These calculated values have been blurred a little, so none is exact

With approximate HSE06, we obtain for the C_O-Y_Hf complex in polar orthorhombic HfO2 a binding energy of the pair in charge state -3 of -0.96 eV.